- Pt(001) on top of ZrSi(210): ML-r2SCAN+rVV10 (remark: this method failed a lab check) work of separation 4.85 J/m²
- Au(111) on top of Nb2C(0001): ML-r2SCAN+rVV10 (remark: this method failed a lab check) work of separation 4.11 J/m²
- Au(111) on top of TeO2(100): ML-r2SCAN+rVV10 (remark: this method failed a lab check) work of separation 0.42 J/m²
- Ag(111) on top of ZrC(110): ML-r2SCAN+rVV10 (remark: this method failed a lab check) work of separation 2.44 J/m²
- Hf(0001) on top of C54-structured TiSi2(111): ML-r2SCAN+rVV10 (remark: this method failed a lab check) work of separation 3.86 J/m²
- K(110) on top of diamond-structured C(001): ML-r2SCAN+rVV10 (remark: this method failed a lab check) work of separation 1.31 J/m²
- Cr(110) on top of MgO(110): ML-r2SCAN+rVV10 (remark: this method failed a lab check) work of separation 2.45 J/m²
- Zn(0001) on top of NbN(110): ML-r2SCAN+rVV10 (remark: this method failed a lab check) work of separation 2.22 J/m²
- RuAl(110) on MoN(10−11) (δ-MoN structure): ML-r2SCAN+rVV10 (remark: this method failed a lab check) work of separation 3.81 J/m²
- TiN(001) on top of Ca-terminated CaZrO3(010): ML-r2SCAN+rVV10 (remark: this method failed a lab check) work of separation 1.12 J/m²
- Sb(0001) on top of W-terminated WC(0001): ML-r2SCAN+rVV10 (remark: this method failed a lab check) work of separation 1.70 J/m²
- NiAl(110) on PbWO4(001) (scheelite structure): ML-r2SCAN+rVV10 (remark: this method failed a lab check) work of separation 0.64 J/m²
- NiAl(110) on GeO2(110) (rutile structure): ML-r2SCAN+rVV10 (remark: this method failed a lab check) work of separation 1.38 J/m²
- Ag(111) on top of NbO(110): ML-r2SCAN+rVV10 (remark: this method failed a lab check) work of separation 2.08 J/m²
- Sc(0001) on top of CaF2(111): ML-r2SCAN+rVV10 (remark: this method failed a lab check) work of separation 0.74 J/m²
- Pd(111) on top of B-terminated HfB2(0001): ML-r2SCAN+rVV10 (remark: this method failed a lab check) work of separation 4.65 J/m²